Machine-learning estimates, not calculations

Interstitial Co next to interstitial F in ZnTe (space group F-43m) was studied in ML-estimated HSE06, where its binding energy (positive if they attract) (Co_i(+1) + F_i(-1) → Co_i–F_i(0)) equals 0.57 eV.

The Na-P pair (NaMg–PO) in cubic MgO (magnesia) (space group Fm-3m, No. 225) was studied in surrogate HSE06 (remark: shallow levels aren't counted), where its transition level above valence band (+5/+4) equals 0.05 eV.

Within ML-estimated HSE06, the Cu-N pair (Cu_{i}–N_{i}) in corundum (aluminum oxide) is found to have a binding energy (positive if they attract) (Cu_i(+2) + N_i(+2) → Cu_i–N_i(+4)) of -1.02 eV.

Within ML-HSE06, La on Hf's site next to interstitial Na in monoclinic HfO2 (space group P21/c) is found to have a binding energy (positive if they attract) (La_Hf(-1) + Na_i(+1) → La_Hf–Na_i(0)) of 0.37 eV.

Within surrogate HSE06, the In-Fe pair (In_{C}–Fe_{i}) in 3C-silicon carbide is found to have a binding energy (positive if they attract) (In_C(0) + Fe_i(+1) → In_C–Fe_i(+1)) of 1.1 eV.

Hf on Ga's site next to interstitial F in wurtzite GaN (space group P63mc) was studied in estimated HSE06, where its binding energy (positive if they attract) (Fermi level at the valence band's top) equals 0.01 eV.

The Be-Mg pair (BeZr–MgHf) in monoclinic ordered Hf0.5Zr0.5O2 (space group Pc, No. 7) (an ordered alloy) was studied in ML-estimated HSE06 (remark: shallow levels aren't counted), where its transition level above valence band (-2/-4) equals 1.92 eV.

The Mg-Co pair (Mg_{Zr}–Co_{i}) in monoclinic zirconium dioxide (space group P2_1/c, No. 14) was studied in ML-HSE06 (remark: shallow levels aren't counted), where its transition level below conduction band (+1/0) equals 3.38 eV.

The Be-O pair (Be_{Si}–O_{i}) in zinc-blende Si0.5Ge0.5 (an ordered alloy) was studied in ML-predicted HSE06, where its binding energy (positive if they attract) (Be_Si(-2) + O_i(0) → Be_Si–O_i(-2)) equals 0.22 eV.

The C-Te pair (CN–TeO) in sinoite (disilicon dinitride oxide) was studied in estimated HSE06 (remark: shallow levels aren't counted), where its transition level above valence band (-1/-3) equals 6.45 eV.

Within ML-HSE06, the Ga-Te pair (GaGe–TeO) in tetragonal germania is found to have a binding energy (positive if they attract) (Ga_Ge(0) + Te_O(+4) → Ga_Ge–Te_O(+4)) of 2.11 eV.

Mg on Si's site next to P on O's site in HfSiO4 (space group I41/amd) was studied in surrogate HSE06 (remark: shallow levels aren't counted), where its transition level above valence band (+1/-1) equals 3.15 eV.

Within ML-predicted HSE06, the Na-K pair (Na_{Al}–K_{i}) in rhombohedral LAO (space group R-3c, No. 167) (remark: shallow levels aren't counted) is found to have a transition level above valence band (+2/+1) of 0.25 eV.

Within ML-HSE06, the As-Cl pair (As_{C}–Cl_{i}) in cubic C (carbon) (space group Fd-3m, No. 227) is found to have a binding energy (positive if they attract) (As_C(+1) + Cl_i(+1) → As_C–Cl_i(+2)) of -1.17 eV.

The Hf-Nb pair (HfTi–NbTi) in anatase titania (space group I4_1/amd, No. 141) was studied in ML-predicted HSE06, where its binding energy (positive if they attract) (Fermi level at the conduction band's bottom) equals -0.05 eV.

The C-O pair (CGe–OGe) in germanium-I was studied in ML-HSE06, where its binding energy (positive if they attract) (Fermi level at the conduction band's bottom) equals 0.8 eV.

Na on Si's site next to Sc on Si's site in beta-Si3N4 (space group P63/m) was studied in ML-predicted HSE06 (remark: shallow levels aren't counted), where its transition level below conduction band (0/-1) equals 4.74 eV.

The La-vacancy pair (LaIn–VIn) in bixbyite indium(III) oxide was studied in estimated HSE06 (remark: shallow levels aren't counted), where its transition level above valence band (+1/0) equals 0.98 eV.

Hf on Ca's site next to Ni on Ca's site in CaF2 (space group Fm-3m) was studied in surrogate HSE06 (remark: shallow levels aren't counted), where its transition level above valence band (0/-1) equals 7.88 eV.

Within ML-estimated HSE06, the vacancy-O pair (Vac_{Ga}–O_{i}) in beta-gallium(III) oxide (space group C2/m, No. 12) is found to have a binding energy (positive if they attract) (v_Ga(-1) + O_i(0) → v_Ga–O_i(-1)) of 1.95 eV.

The Ge-Li pair (GeSi–LiSi) in quartz (silicon dioxide) (space group P3_221, No. 154) was studied in surrogate HSE06 (remark: shallow levels aren't counted), where its transition level above valence band (-2/-3) equals 4.22 eV.

O migration by the interstitial mechanism in GaAs (space group F-43m) (zinc-blende, charge 0) was studied in ML-estimated r2SCAN, where its migration barrier equals 1.9 eV.

Nb on Mo's site next to Si on Mo's site in 2H-MoS2 (space group P63/mmc) was studied in estimated HSE06, where its binding energy (positive if they attract) (Nb_Mo(-1) + Si_Mo(-1) → Nb_Mo–Si_Mo(-2)) equals -0.4 eV.

Within ML-predicted HSE06, Li on B's site next to Sc on B's site in BN (space group F-43m) is found to have a binding energy (positive if they attract) (Fermi level at mid-gap) of 0.05 eV.

Vacancy-mediated O diffusion on the Ni sublattice in orthorhombic NiSi (nickel monosilicide) (space group Pnma, No. 62) (orthorhombic) was studied in ML-predicted r2SCAN, where its migration barrier equals 2.14 eV.

Cl on O's site next to interstitial Cr in alpha-SnO (space group P4/nmm) was studied in estimated HSE06, where its binding energy (positive if they attract) (between neutral defects) equals 0.07 eV.

The Fe-Sr pair (FeIn–SrIn) in CuAu-I ordered In0.5Ga0.5As (space group P-4m2, No. 115) (an ordered alloy) was studied in ML-HSE06, where its binding energy (positive if they attract) (Fe_In(0) + Sr_In(-1) + h⁺ → Fe_In–Sr_In(0)) equals 0.23 eV.

Vacancy-mediated K diffusion on the Al sublattice in cubic Al (aluminum) (space group Fm-3m, No. 225) (fcc) was studied in ML-predicted r2SCAN, where its migration barrier equals 1.44 eV.

The Ag-S pair (AgSn–SO) in rutile stannic oxide (space group P4_2/mnm, No. 136) was studied in ML-predicted HSE06, where its binding energy (positive if they attract) (Ag_Sn(0) + S_O(+2) → Ag_Sn–S_O(+2)) equals 4.21 eV.

Within ML-estimated HSE06, the B-In pair (BGa–InGa) in zinc-blende gallium(III) phosphide (space group F-43m, No. 216) is found to have a binding energy (positive if they attract) (B_Ga(0) + In_Ga(0) → B_Ga–In_Ga(0)) of 0.1 eV.

The vacancy-K pair (Vac_{N}–K_{i}) in w-aluminum nitride was studied in ML-HSE06, where its binding energy (positive if they attract) (between neutral defects) equals 2.94 eV.

The Cu-Si pair (Cu_{i}–Si_{i}) in diamond cubic silicon (space group Fd-3m, No. 227) was studied in ML-predicted HSE06, where its binding energy (positive if they attract) (Fermi level at mid-gap) equals 0.8 eV.